Machine-learning estimates, not calculations

ML-estimated DFT-HSE06 gives the barium–potassium complex (Ba(Hf)–K(Hf)) in monoclinic HfO2 (remark: shallow levels aren't counted) a transition level ε(0/−) measured from the VBM of 0.97 eV.

estimated DFT-HSE06 predicts that the hafnium–nitrogen complex (Hf(Ti)–N(i)) in rutile (TiO2) (remark: shallow levels aren't counted) has a transition level ε(3+/2+) measured from the VBM of 0.73 eV.

surrogate DFT-HSE06 gives the cadmium–tantalum complex (Cd(Ga)–Ta(Ga)) in ZB GaAs (remark: shallow levels aren't counted) a transition level ε(0/−) measured from the VBM of 1.22 eV.

ML-estimated DFT-HSE06 gives the silver–hydrogen complex (Ag(Al)–H(i)) in wurtzite AlN (P6_3mc) (remark: shallow levels aren't counted) a transition level ε(+/0) measured from the VBM of 0.49 eV.

ML-estimated DFT-HSE06 predicts that the silver–carbon complex (Ag(Al)–C(Al)) in α-Al2O3 (remark: shallow levels aren't counted) has a transition level ε(3−/5−) measured from the VBM of 6.64 eV.

estimated DFT-HSE06 predicts that Sb on Si's site next to Zn on Si's site in diamond cubic Si (Fd-3m) (remark: shallow levels aren't counted) has a transition level ε(0/−) measured from the VBM of 0.29 eV.

ML-DFT-HSE06 gives the vacancy–oxygen complex (V(Ga)–O(i)) in beta-Ga2O3 (remark: shallow levels aren't counted) a transition level ε(0/−) measured from the VBM of 1.78 eV.

ML-DFT-HSE06 gives the tellurium–carbon complex (Te(O)–C(i)) in tetragonal GeO2 (remark: shallow levels aren't counted) a transition level ε(2+/+) measured from the VBM of 2.3 eV.

surrogate DFT-HSE06 predicts that interstitial Co next to interstitial Hf in HfZrO4 (Pc) (an ordered alloy) (remark: shallow levels aren't counted) has a transition level ε(+/0) measured from the VBM of 4.51 eV.

estimated DFT-HSE06 predicts that the boron–nickel complex (B(C)–Ni(i)) in cubic diamond (C) (remark: shallow levels aren't counted) has a transition level ε(+/0) measured from the VBM of 0.24 eV.

ML-predicted DFT-HSE06 predicts that Sc on La's site next to a vacancy of La in hexagonal La2O3 (P-3m1) (remark: shallow levels aren't counted) has a transition level ε(−/3−) measured from the VBM of 1.72 eV.

ML-DFT-HSE06 predicts that the gallium–vacancy complex (Ga(B)–V(N)) in c-BN (remark: shallow levels aren't counted) has a transition level ε(3+/2+) measured from the VBM of 0.03 eV.